- Sm₃Ga(001) surface (Pnma): ML-RPBE hydrogen adsorption energy calculated with the RPBE functional -0.9 eV
- SrHfTaIr₂(100) surface (I4̄m2): ML-DFT (r2SCAN) surface energy γ 1.6 J m-2
- CaMg₁₅Cu₈Te₈Se₁₆(1̄11) surface (P1): ML-DFT (r2SCAN) surface energy γ 0.4 J m-2
- La₂H₂₂C₂₃N₄O₂₀ (P2): ML-r²SCAN+rVV10 E_f -0.8 eV per atom
- VWCoIr(001) surface (Pmmm): ML-DFT (r2SCAN) ΔE_O* (r2SCAN) -1.8 eV
- V₂MoO₈ (C2/m): ML-DFT (r2SCAN) bulk modulus B0 101 GPa
- Sc₄RhTe(001) surface (Pnma): ML-r²SCAN+rVV10 vacuum work function 3.2 eV
- Hg₂PoO (P2/m): ML-r²SCAN+rVV10 bulk modulus B0 33 GPa
- BaAg₂ZnF₈ (P1̄): ML-r²SCAN and HSE06 static relative permittivity 8
- Li₅Sc₃Mn₂O₁₀ (P1): ML-r²SCAN+U shear modulus 70 GPa
- Gd₃MgZr(110) surface (Pm3̄m): ML-DFT (r2SCAN) surface energy γ 1.0 J m-2
- a-ZrBN (atomic ratio Zr:B:N = 47:4:49, 1.763 g/cm3): ML-r²SCAN+rVV10 (remark: a learned potential made the glass) modulus of elasticity in tension 144 GPa
- AgNi on amorphous SiO2: ML-DFT (r2SCAN) (remark: a learned potential made the glass; this method failed a lab check) EWF 4.0 eV
- Mg₁₄GaAg₃ (Pmmn): ML-DFT (r2SCAN) E_f -0.1 eV per atom
- Zr3HgO (Cmcm), (112) surface: ML-DFT (r2SCAN) surface energy γ 1.6 J m-2
- SrCaN (C2/m): ML-DFT (r2SCAN) bulk modulus B0 29 GPa